Formula & Functional & Result \\
\hline
orthorhombic Ta$_{5}$B$_{6}$(010)/hexagonal Pt$_{2}$Ge(10$\bar{1}$0) junction & ML-r2SCAN+rVV10 & contact potential difference Φ(Ta$_{5}$B$_{6}$) − Φ(Pt$_{2}$Ge) 0.18 eV \\
Fd-3m YNi2(111) on P63/mmc Ru(0001) & ML-r2SCAN+rVV10 & contact potential difference Φ(YNi$_{2}$) − Φ(Ru) -1.47 eV \\
orthorhombic IrGe(011)/tetragonal CuAl$_{2}$(110) junction & ML-r2SCAN+rVV10 & contact potential difference Φ(IrGe) − Φ(CuAl$_{2}$) 0.35 eV \\
cubic PdCu$_{3}$(100)/Cu3Au-type VIr$_{3}$(111) junction & ML-r2SCAN+rVV10 & contact potential difference Φ(PdCu$_{3}$) − Φ(VIr$_{3}$) -0.65 eV \\
P-6m2 TaN(10-11) on Fm-3m LaMg3(100) & ML-r2SCAN+rVV10 & contact potential difference Φ(TaN) − Φ(LaMg$_{3}$) 1.01 eV \\
tetragonal Zr$_{5}$Te$_{4}$(110)/tetragonal TiAl$_{3}$(001) junction & ML-r2SCAN+rVV10 & contact potential difference Φ(Zr$_{5}$Te$_{4}$) − Φ(TiAl$_{3}$) -0.75 eV \\
Fe2P-type Pd$_{2}$Si(0001)/A15 Nb$_{3}$Au(111) junction & ML-r2SCAN+rVV10 & contact potential difference Φ(Pd$_{2}$Si) − Φ(Nb$_{3}$Au) 0.65 eV \\
P63/mmc Nb4AlC3(0001) on I41md TaAs(001), fit 2 & ML-r2SCAN+rVV10 & contact potential difference Φ(Nb$_{4}$AlC$_{3}$) − Φ(TaAs) 0.23 eV \\
TiSi$_{2}$(111) (Fddd)/orthorhombic Pd$_{3}$S(110) junction & ML-r2SCAN+rVV10 & contact potential difference Φ(TiSi$_{2}$) − Φ(Pd$_{3}$S) -0.40 eV \\
rock-salt NbN(100)/cubic Laves phase NdMg$_{2}$(100) junction & ML-r2SCAN+rVV10 & contact potential difference Φ(NbN) − Φ(NdMg$_{2}$) -0.06 eV \\
hexagonal Nb$_{5}$N$_{6}$(10$\bar{1}$0)/hexagonal Sc$_{5}$Si$_{3}$(0001) junction & ML-r2SCAN+rVV10 & contact potential difference Φ(Nb$_{5}$N$_{6}$) − Φ(Sc$_{5}$Si$_{3}$) 0.89 eV \\
hexagonal NiSb(0001)/TiSi$_{2}$(001) (Fddd) junction & ML-r2SCAN+rVV10 & contact potential difference Φ(NiSb) − Φ(TiSi$_{2}$) 0.93 eV \\
hexagonal TaS$_{2}$(0001)/hexagonal Mg(10$\bar{1}$0) junction, lattice match 2 & ML-r2SCAN+rVV10 & contact potential difference Φ(TaS$_{2}$) − Φ(Mg) 2.40 eV \\
hexagonal close-packed Os(0001)/cubic TiC(100) junction & ML-r2SCAN+rVV10 & contact potential difference Φ(Os) − Φ(TiC) 0.83 eV \\
WC-type ZrTe(10$\bar{1}$0)/TiSi$_{2}$(001) (Cmcm) junction & ML-r2SCAN+rVV10 & contact potential difference Φ(ZrTe) − Φ(TiSi$_{2}$) 0.07 eV \\
I4/mcm Mo5Si3(101) on Pm-3m TiIr3(111) & ML-r2SCAN+rVV10 & contact potential difference Φ(Mo$_{5}$Si$_{3}$) − Φ(TiIr$_{3}$) -0.59 eV \\
NaCl-type TbAs(100)/face-centered cubic Au(111) junction & ML-r2SCAN+rVV10 & contact potential difference Φ(TbAs) − Φ(Au) -1.20 eV \\
tetragonal MnPd(110)/CuAu-I-type MnPt(110) junction & ML-r2SCAN+rVV10 & contact potential difference Φ(MnPd) − Φ(MnPt) -0.37 eV \\
R-3c LaCuO3(11-20) on Cmcm LaRh(010) & ML-r2SCAN+rVV10 & contact potential difference Φ(LaCuO$_{3}$) − Φ(LaRh) 3.13 eV \\
hexagonal Nb$_{5}$N$_{6}$(0001)/tetragonal YB$_{4}$(100) junction & ML-r2SCAN+rVV10 & contact potential difference Φ(Nb$_{5}$N$_{6}$) − Φ(YB$_{4}$) -0.32 eV \\
Pnma Co2Si(101) on Fm-3m Ir(110) & ML-r2SCAN+rVV10 & contact potential difference Φ(Co$_{2}$Si) − Φ(Ir) -0.13 eV \\
body-centered cubic Na(111)/tetragonal Nb$_{3}$B$_{2}$(110) junction, lattice match 2 & ML-r2SCAN+rVV10 & contact potential difference Φ(Na) − Φ(Nb$_{3}$B$_{2}$) -2.24 eV \\
I41/amd Zr9S2(110) on Fm-3m Cu(111), fit 4 & ML-r2SCAN+rVV10 & contact potential difference Φ(Zr$_{9}$S$_{2}$) − Φ(Cu) -1.43 eV \\
1T-PtTe$_{2}$(0001)/cubic SrMg(100) junction & ML-r2SCAN+rVV10 & contact potential difference Φ(PtTe$_{2}$) − Φ(SrMg) 1.38 eV \\
H-phase Ti$_{2}$AlN(0001)/trigonal NiTe$_{2}$(0001) junction & ML-r2SCAN+rVV10 & contact potential difference Φ(Ti$_{2}$AlN) − Φ(NiTe$_{2}$) 0.21 eV \\
face-centered cubic Al(111)/tetragonal Mo$_{2}$N(100) junction & ML-r2SCAN+rVV10 & contact potential difference Φ(Al) − Φ(Mo$_{2}$N) 0.11 eV \\
tetragonal Zr$_{3}$Te(100)/cubic TaC(100) junction & ML-r2SCAN+rVV10 & contact potential difference Φ(Zr$_{3}$Te) − Φ(TaC) -0.33 eV \\
Pm-3m BaNbO3(100) on Fm-3m Ni(111) & ML-r2SCAN+rVV10 & contact potential difference Φ(BaNbO$_{3}$) − Φ(Ni) -2.65 eV \\
tetragonal VNi$_{3}$(001)/hexagonal Ru(0001) junction & ML-r2SCAN+rVV10 & contact potential difference Φ(VNi$_{3}$) − Φ(Ru) -0.31 eV \\
CrB-type NiB(010)/B2 PrCd(110) junction & ML-r2SCAN+rVV10 & contact potential difference Φ(NiB) − Φ(PrCd) 1.77 eV \\
I4/mmm In(110) on P63/mmc Mg(10-10), fit 4 & ML-r2SCAN+rVV10 & contact potential difference Φ(In) − Φ(Mg) 0.45 eV \\
monoclinic TiO(201)/B1 NdSb(100) junction & ML-r2SCAN+rVV10 & contact potential difference Φ(TiO) − Φ(NdSb) -1.17 eV \\